Al$_{2}$Co$_{4}$La$_{3}$ (P$\bar{1}$, triclinic) by ML-HSE06 -> predicted bandgap energy 0.0 eV
HTaSiO$_{5}$ (P2$_{1}$/c, monoclinic) by ML-HSE06 -> predicted bandgap energy 5.3 eV
MgGaSiAs3 (Cc) by ML-G0W0 with spin-orbit coupling -> predicted bandgap energy 2.0 eV
TaBa$_{3}$RbO$_{6}$ (P31m, trigonal) by ML-HSE06 -> predicted bandgap energy 4.6 eV
NiAsSbO$_{6}$ (Pbcn, orthorhombic) by ML-DD-r2SCANH with spin-orbit coupling -> predicted bandgap energy 4.1 eV
AlHgSc (F$\bar{4}$3m, cubic) by ML-GW (G₀W₀@r2SCAN) -> predicted bandgap energy 0.6 eV
BeICl (C2/m, monoclinic) by ML-HSE06 -> predicted bandgap energy 5.6 eV
LiCaGaF6 (P-31c) by ML-HSE06 -> predicted bandgap energy 9.2 eV